Estimated by a model fitted to DFT

* diamond (carbon), vanadium at an interstitial site adjacent to vanadium at an interstitial site: surrogate HSE binding energy (positive if they attract) (vanadium_i(+2) + vanadium_i(+2) → vanadium_i–vanadium_i(+4)) -1.64 eV
* wurtzite AlN, Cl substituting for N immediately neighbouring Hf at a site normally held by Al: ML-predicted HSE06 charge-neutral pair binding energy 1.22 eV
* cubic BN, first-neighbour pair formed by F substituting for N and Al on the B sublattice: ML-predicted HSE06 binding energy (positive if they attract) (Al_B(0) + F_N(+1) → Al_B–F_N(+1)) 0.85 eV
* m-ZrO2, B_Zr-Si_O complex: ML-HSE06 binding energy (positive if they attract) (between neutral defects) 4.84 eV
* alpha-quartz GeO2 in P3121, Mo_Ge substitutional defect paired with Na on the Ge sublattice at nearest-neighbour distance: ML-predicted HSE06 binding energy when E_F lies at mid-gap 3.3 eV
* zinc-blende ZnSe, complex of Ta on the Zn site and a Be interstitial: ML-estimated HSE06 binding energy (positive if they attract) (Ta_Zn(+1) + Be_i(0) → Ta_Zn–Be_i(+1)) 0.81 eV
* ceria (CeO2) in Fm-3m, Y on Ce's site next to interstitial C: surrogate HSE06 energy released by the reaction Y_Ce(-1) + C_i(-1) → Y_Ce–C_i(-2) 0.39 eV
* HfO2 in Pca21, C on O's site next to Cd on Hf's site: surrogate HSE06 binding energy (positive if they attract) (between neutral defects) 5.61 eV
* corundum (Al2O3), Cu on Al's site next to interstitial O: ML-estimated HSE06 binding energy (positive if they attract) (Cu_Al(-2) + O_i(0) → Cu_Al–O_i(-2)) 0.65 eV
* silicon (Si), pair made of a substitutional indium atom and interstitial vanadium: ML-predicted HSE06 hybrid DFT pairing energy for neutral defects (positive means attraction) 1.54 eV
* HfSiO4 in I41/amd, complex of a carbon atom occupying a silicon site and a gallium atom occupying an oxygen site: surrogate HSE06 complex binding energy for total charge -3 2.54 eV
* wurtzite GaN, complex of a Ga interstitial and an extra, interstitial H atom: surrogate HSE06 binding energy (positive if they attract) (Ga_i(+1) + H_i(-1) → Ga_i–H_i(0)) 1.77 eV
* β-Si3N4, single H interstitial next to one Na atom in an interstitial position: ML-estimated HSE06 complex binding energy with E_F at the valence band's top -0.57 eV
* zinc-blende InP, nearest-neighbour pair of Mn substituting for In and substitutional Y on the In site: estimated HSE06 binding energy for Mn_In(-1) + Y_In(0) → Mn_In–Y_In(-1) 0.06 eV
* cuprite (Cu2O), Mn at an interstitial site directly beside the S_O substitutional defect: ML-HSE06 fixed-charge binding energy (q = +2) 0.03 eV
* HfZrO4 in Pc, nearest-neighbor pair of a Re atom occupying a Hf site and a Fe_Hf substitution, an ordered alloy: ML-estimated HSE06 fixed-charge binding energy for Fe_Hf(-1) + Re_Hf(+1) → Fe_Hf–Re_Hf(0) 0.24 eV
* bixbyite Sc2O3, Be_Sc-Nb_Sc complex: estimated HSE06 binding energy (positive if they attract) (Be_Sc(-1) + Nb_Sc(0) → Be_Sc–Nb_Sc(-1)) 0.3 eV
* quartz (SiO2) in P3221, F interstitial paired with interstitial Li: ML-predicted HSE06 defect-pair binding energy for F_i(-1) + Li_i(-1) → F_i–Li_i(-2) -0.19 eV
* 4H-SiC, substitutional Ga on the Si sublattice next to a Ni atom at an interstitial site: ML-estimated HSE06 binding energy (positive if they attract) (Ga_Si(-1) + Ni_i(+1) → Ga_Si–Ni_i(0)) 0.84 eV
* In0.5Ga0.5As, with In and Ga in alternate (001) planes (the real alloy is mostly random), Al on In's site next to Na on In's site: surrogate HSE06 reaction energy gain for Al_In(0) + Na_In(-2) → Al_In–Na_In(-2) 0 eV
* rhombohedral LaAlO3, Ga_La-V_O complex: estimated HSE06 charge-neutral pair binding energy 0.72 eV
* InGaZnO4 in P2/m, Si at an In site next to a vacancy on the O site, an ordered alloy: ML-estimated HSE06 neutral complex dissociation energy -0.22 eV
* B1 MgO, C substituting for Mg with substitutional Ga on the Mg site as its nearest neighbour: estimated HSE06 complex binding energy for total charge +1 0.82 eV
* wurtzite ZnO in P63mc, S on O's site next to Sn on Zn's site: surrogate HSE06 complex binding energy for total charge 0 -0.01 eV
* anatase TiO2, Be-on-Ti substitution and substitutional Cl on the O site side by side: estimated HSE06 energy lowering upon pairing, Be_Ti(+1) + Cl_O(+3) + h⁺ → Be_Ti–Cl_O(+5) 3.11 eV
* β-Ga2O3, Sn-on-Ga substitution adjacent to interstitial Li: ML-predicted HSE06 binding energy (positive if they attract) (Sn_Ga(+1) + Li_i(+1) + 2 e⁻ → Sn_Ga–Li_i(0)) -0.27 eV
* zinc-blende SiGe, Li_i defect paired with the Na_i defect at nearest-neighbour distance, an ordered alloy: ML-HSE06 complex binding energy, Li_i(+1) + Na_i(+1) → Li_i–Na_i(+2) -0.23 eV
* bixbyite In2O3 in Ia-3, N replacing an O atom paired with interstitial Cr: surrogate HSE06 binding energy for N_O(+3) + Cr_i(+3) → N_O–Cr_i(+6) -2.2 eV
* bixbyite Y2O3, nearest-neighbor pair of an extra, interstitial Mn atom and a Sc atom occupying an Y site: ML-HSE06 binding energy evaluated at mid-gap 0.42 eV
* bromellite (BeO), S on O's site next to a vacancy of O: ML-predicted HSE06 binding energy (positive if they attract) (S_O(0) + v_O(-4) → S_O–v_O(-4)) 1.11 eV
* antiferrodistortive SrTiO3, Ge_Sr-Cu_i complex: estimated HSE06 binding energy (positive if they attract) (Ge_Sr(+2) + Cu_i(+1) → Ge_Sr–Cu_i(+3)) 0.54 eV
* germanium, Zn_Ge-O_i pair: surrogate HSE06 E_B (neutral) 0.21 eV